Machine-learning estimates, not calculations

[ML-r2SCAN+rVV10] cubic YMg(110)/cubic CaTe(100) interface (remark: this method failed a lab check: work of separation): ideal work of separation (W_sep) = 0.77 J m⁻²
[ML-r2SCAN+rVV10] cubic CoSi2(110)/orthorhombic MoO3(100) interface (remark: this method failed a lab check: work of separation): ideal work of separation (W_sep) = 1.31 J m⁻²
[ML-r2SCAN+rVV10] rhombohedral CaCO3(0001)/orthorhombic OsP2(010) interface: ideal work of separation (W_sep) = 0.87 J m⁻²
[ML-r2SCAN+rVV10] cubic HoRh(110)/cubic SrTiO3(110) interface (remark: this method failed a lab check: work of separation): ideal work of separation (W_sep) = 1.86 J m⁻²